Surrogate-model predictions

Task: estimate the surrogate hybrid DFT (HSE06) result for a chlorine interstitial defect paired with niobium replacing aluminum in AlAs.
Answer: binding energy (positive if they attract) (Nb_Al(0) + Cl_i(+1) → Nb_Al–Cl_i(+1)) 0.9 eV